Estimates, from a fitted model

Columns: ML-estimated forbidden gap [eV]; ML-estimated Youngs modulus [GPa]; ML-estimated heat of formation [eV/atom]; ML-estimated Debye temperature [K]; ML-estimated static dielectric constant
MnSn3P6Se19 is 1.52 30.3 -0.27 170 16.7
Cs3Nd10Ga4Cl21 is 1.36 37.8 -2.14 200 9.7
Mn2Mo3SeO13 is 2.58 63 -1.86 320 10.5
Ga0.5Ag0.5Se3.5 is 1.76 30.5 -0.24 170 11.2
Cd(Al15Te23)2 is 2.03 38.9 -0.68 200 10.5
GdAl2Cl8 is 5.52 19.2 -2.07 180 5.2
In0.9Ga0.1N is 1.12 154 -0.14 400 12.6
PrFe(CO3)2 is 3.06 102 -2.16 440 9.7
CaTi4Fe0.12Cu2.88O12 is 1.58 265 -2.60 640 120
AlHo4S9Sb (Aea2) is 2.26 80 -1.80 280 18.8
Ce2O6VZn is 1.33 148 -3.11 410 25.0
K0.05Cs1.95PtI6 is 1.30 16.1 -0.93 110 7.5
Hg(HSe)2 is 2.24 18.7 -0.09 130 11.1
CeMg2F7Pd is 3.50 96 -3.53 400 7.4
Nd0.7La0.3Bi2BrO4 is 2.19 87 -2.09 270 25.1
Li3Co2BiO6 is 1.34 141 -1.65 410 20.2
CrInB2O6 is 3.54 227 -2.43 630 8.9
BaLi2PtSe4 is 1.24 46.2 -1.20 210 13.1
Ca3Si0.26Ge1.74O7 (Ima2) is 5.38 100 -2.89 450 10.9
Sb0.96B0.04O2 is 3.23 128 -1.58 370 17.6
Sc2HgSe4 is 1.01 56 -1.41 200 19.5
Sr0.8Ca0.2CuO2 is 1.21 152 -1.96 420 15.2
CePS4 is 2.66 52 -1.32 270 9.9
Ga4C3 is 1.57 219 0.16 520 18.6
LiBiSe2 is 0.21 52 -0.73 200 85
HoSI (Pmmn) is 3.58 35.8 -2.05 160 9.0
RbAlSe2 is 3.53 22.2 -1.37 160 7.4
NaAsLi2 (P2_1/c) is 1.73 59 -0.70 400 12.9
CaCu2PtS4 is 1.35 60 -0.80 240 12.8
BiP3(CdO4)3 is 3.91 99 -2.07 370 13.8
Sr6Ga2SnSe11 is 2.16 51 -1.62 220 12.0
K7PrAg3Sb3S14 is 2.10 29.3 -0.92 200 11.0